1. In₅As₃S₃ in Pmm2, T/K = 300: ML-r2SCAN+rVV10 κ_lat without phonon-isotope scattering 4 W/mK
2. La12TbGeTe10 in C2/m: ML-r2SCAN+rVV10 plasma frequency 3.4 eV
3. Li₁₀TaMn₄F₂₄ in Cc, T/K = 300: ML-r2SCAN+U κ_lat without phonon-isotope scattering 1.5 W/mK
4. RaSrIr₂O₆ in Pnma, oxygen vacancy diffusion, path: the easiest: ML-r2SCAN on a learned potential's paths migration barrier 1.7 eV